Surrogate-model predictions

P63/mcm Sc5Ge3(0001) on P-3m1 SrMg2Sb2(0001) by ML-predicted r2SCAN+rVV10 (remark: this method failed a lab check: work of separation) => work of separation W$_{sep}$ 2.06 J m⁻²
rock-salt InTe (100) on a tetragonal Ag$_2$BaGeS$_4$ (001) substrate by ML-predicted r2SCAN+rVV10 (remark: this method failed a lab check: work of separation) => work of separation W$_{sep}$ 0.39 J m⁻²
Im-3m W(100) on I-42d ZnSnSb2(100) by ML-predicted r2SCAN+rVV10 (remark: this method failed a lab check: work of separation) => work of separation W$_{sep}$ 2.66 J m⁻²
P42/mnm RuO2(100) on Pm-3m LaSn3(110) by ML-predicted r2SCAN+rVV10 => work of separation W$_{sep}$ 2.39 J m⁻²
cubic TbHg (100) on an orthorhombic NiSi (001) substrate by ML-predicted r2SCAN+rVV10 => work of separation W$_{sep}$ 3.5 J m⁻²
cubic NdSe (100) on an orthorhombic ThS$_2$ (100) substrate by ML-predicted r2SCAN+rVV10 (remark: this method failed a lab check: work of separation) => work of separation W$_{sep}$ 1.21 J m⁻²
cubic Pd$_{13}$Te$_3$ (100) on a L12 ThRh$_3$ (100) substrate by ML-predicted r2SCAN+rVV10 => work of separation W$_{sep}$ 3.5 J m⁻²
rhombohedral LaAlO$_3$ (0001) on a trigonal MgO$_2$H$_2$ (0001) substrate by ML-predicted r2SCAN+rVV10 => work of separation W$_{sep}$ 0.91 J m⁻²
Co (0001) deposited on HfSi$_2$ (111) by ML-predicted r2SCAN+rVV10 (remark: this method has passed no lab check, and failed one on pairs that react) => work of separation W$_{sep}$ 3.77 J m⁻²
Cmcm CaAg(010) on F-43m TbNiSb(110) by ML-predicted r2SCAN+rVV10 (remark: this method failed a lab check: work of separation) => work of separation W$_{sep}$ 1.55 J m⁻²
hexagonal Tc (0001) on a cubic BeS (110) substrate by ML-predicted r2SCAN+rVV10 (remark: this method failed a lab check: work of separation) => work of separation W$_{sep}$ 1.59 J m⁻²
cubic Sc$_3$InN (100) on a cubic PtSn$_2$ (110) substrate by ML-predicted r2SCAN+rVV10 => work of separation W$_{sep}$ 2.03 J m⁻²